Machine-learning estimates, not calculations

formula, symmetry, system, method, remark, result
α-quartz SiO2, -, nearest-neighbor pair of a K_Si substitution and F substituting for O, surrogate HSE06, -, neutral-state association energy 7.28 eV
diamond cubic Si, Fd-3m, first-neighbour pair formed by a single Si vacancy and Ge occupying one Si site, ML-HSE06, -, reaction energy gain for Ge_Si(0) + v_Si(0) → Ge_Si–v_Si(0) 0.43 eV
zinc-blende GaAs, F-43m, nearest-neighbour pair of Ag on the Ga sublattice and a single Zr atom replacing Ga, ML-HSE06, -, binding energy of the neutral pair 1.49 eV
β-Ga2O3, -, 1NN complex of Ge on the Ga sublattice with the Zn-on-Ga substitution, surrogate HSE06, -, neutral-state association energy 3.72 eV
w-AlN, -, interstitial Fe atom with Fe occupying one Al site as its nearest neighbour, ML-predicted HSE06, -, binding energy (positive if they attract) (Fermi level at the valence band's top) -0.25 eV
4H-SiC, -, Ga_Si-S_Si complex, surrogate HSE06, shallow levels aren't counted, (+1/0) level measured from the valence band maximum 2.37 eV
o-HfO2, Pca21, "extra, interstitial Fe atom beside a Sc_Hf substitution", estimated HSE06, -, binding energy (positive if they attract) (Fermi level at the conduction band's bottom) 0.01 eV
HfZrO4, Pc, "Lu on Zr's site next to Mg on Zr's site, an ordered alloy", surrogate HSE06, -, "binding energy, neutral complex from neutral partners 1.08 eV"
zinc-blende SiGe, -, "single Be atom replacing Si directly beside a vacancy on the Ge sublattice, an ordered alloy", surrogate HSE06, -, Fermi-level-dependent binding energy at mid-gap 0.56 eV
A-type La2O3, -, complex of Te on the O sublattice and a vacancy on the La sublattice at nearest-neighbour separation, surrogate HSE06, -, association energy for Te_O(+4) + v_La(-1) → Te_O–v_La(+3) 5.93 eV
wurtzite GaN, -, first-neighbour pair formed by a single Y atom replacing Ga and S at a site normally held by N, ML-estimated HSE06, -, equilibrium binding energy at the valence band's top -0.15 eV
CdTe, -, "S_Te–V_Te complex [-2], zinc-blende", ML-predicted HSE06, -, migration barrier 1.93 eV